{"compound": "Mn9Al4Ga2", "space_group": "I4_122", "method": "ML-DFT (r2SCAN)", "shear modulus [GPa]": 64}
{"compound": "Ti4Rh5Ga", "space_group": "P4/mmm", "method": "ML-DFT (r2SCAN)", "plasma frequency [eV]": 4.2}
{"compound": "NpIn2Ni8Au6", "space_group": "P312", "method": "ML-DFT (r2SCAN)", "plasma frequency [eV]": 3.2}
{"compound": "RbMnZnAs2", "space_group": "P4_2/mmc", "method": "ML-DFT (r2SCAN)", "shear modulus [GPa]": 18}
{"compound": "SrMg6Ag6", "space_group": "Immm", "system": "(011) facet", "method": "ML-DFT (r2SCAN)", "surface energy [J/m2]": 0.8}
{"compound": "BL MoMnTeO6", "method": "ML-r²SCAN+rVV10", "remark": "this method failed a lab check", "work of separation [J/m²]": 0.54}
{"compound": "Ge2Se3", "space_group": "P-3m1", "method": "ML-optB86b-vdW", "estimated band gap [eV]": 0.0}
{"compound": "Ga3VO6", "space_group": "Cm", "method": "ML-hybrid DFT (HSE06)", "electronic permittivity": 3.9}
{"compound": "AlZn/HfO2", "method": "ML-DFT (r2SCAN)", "remark": "a learned potential made the glass; this method failed a lab check", "effective work function [eV]": 3.5}
{"compound": "ThMn2C2", "space_group": "Cmcm", "system": "(011) facet", "method": "ML-DFT (r2SCAN)", "surface energy [J/m2]": 1.7}
{"compound": "In3Se", "space_group": "Imma", "method": "ML-r²SCAN+rVV10", "shear modulus [GPa]": 15}
{"compound": "interface between Ti2Cu3 and Cd2SeTe(001)", "method": "ML-DFT (r2SCAN)", "interface energy [J/m²]": -0.2}
{"compound": "Zr3Cu2Al4", "space_group": "C2/m", "method": "ML-DFT (r2SCAN)", "plasma frequency [eV]": 3.4}
{"compound": "AlRu on amorphous HfSiO4", "method": "ML-DFT (r2SCAN)", "remark": "a learned potential made the glass; this method failed a lab check", "effective work function [eV]": 4.1}
{"compound": "P6/mmm MgB2(10-11) on P63/mmc MoTe2(0001), fit 2", "method": "ML-r²SCAN+rVV10 with HSE06 band edges", "remark": "this method failed a lab check", "electron barrier [eV]": 0.2}
{"compound": "MgBe2Te3", "space_group": "Cmc2_1", "method": "ML-r²SCAN+rVV10", "estimated band gap [eV]": 2.8}
{"compound": "CaO2H2(0001)/La4Ti3O12(01-12) interface", "method": "ML-r²SCAN+rVV10", "remark": "this method failed a lab check", "work of separation [J/m²]": 1.0}
{"compound": "K4MgP14", "space_group": "P-1", "system": "P vacancy", "method": "ML-r²SCAN+rVV10 with HSE06 band edges", "remark": "further charges may be stable", "transition level above valence band (0/-1) [eV]": 1.5}
{"compound": "ordered K0.5Na1.5MgV2O7", "space_group": "P-42_1m", "method": "ML-r²SCAN+U and HSE06", "static dielectric constant": 7}
{"compound": "Li2ZrWO6", "space_group": "R3m", "method": "ML-DFT (r2SCAN)", "remark": "without LO-TO splitting", "highest zone-center phonon frequency [cm-1]": 910}
{"compound": "Cu2HfO3", "space_group": "P6_3/mcm", "method": "ML-r²SCAN+U, with HSE06's ε∞", "static dielectric constant": 11}
{"compound": "RuBe4", "space_group": "Cmcm", "system": "(150) facet", "method": "ML-DFT (PBEsol)", "surface energy [J/m2]": 2.5}
{"compound": "BaGe2As2", "space_group": "P42mc", "system": "C on As's site", "method": "ML-r²SCAN+rVV10 with HSE06 band edges", "remark": "further charges may be stable", "transition level above valence band (0/-1) [eV]": 0.0}
{"compound": "SmLu3Si2Mo4Au9", "space_group": "P3m1", "method": "ML-DFT (r2SCAN)", "formation energy [eV/atom]": -0.5}